Surrogate-model predictions

Crystal & Method & Remark & Work of separation [J/m²] \\
\hline
hexagonal Re (10$\bar{1}$0)/fcc Au (100) junction & ML-estimated r2SCAN+rVV10 & - & 3.4 \\
hexagonal Co (10$\bar{1}$0)/cubic NaCl (110) junction & ML-estimated r2SCAN+rVV10 & this method failed a lab check: work of separation & 0.8 \\
I-42d MgGeP2(001) on Pa-3 PtAs2(110) & ML-estimated r2SCAN+rVV10 & - & 1.7 \\
cubic HfO$_{2}$ (111)/hexagonal K$_{3}$Bi (10$\bar{1}$0) junction & ML-estimated r2SCAN+rVV10 & - & 0.5 \\
hexagonal Ru (10$\bar{1}$1)/hexagonal Nb$_{5}$N$_{6}$ (10$\bar{1}$0) junction & ML-estimated r2SCAN+rVV10 & - & 4.7 \\
hexagonal C (0001)/A15 Cr$_{3}$Si (111) junction & ML-estimated r2SCAN+rVV10 & - & 1.2 \\
Sb (0001) coating on O-terminated PtCoO$_{2}$ (0001) & ML-estimated r2SCAN+rVV10 & this method has passed no lab check, and failed one on pairs that react & 1.5 \\
fcc Al (110)/pyrite-type PdAs$_{2}$ (111) junction & ML-estimated r2SCAN+rVV10 & - & 2.2 \\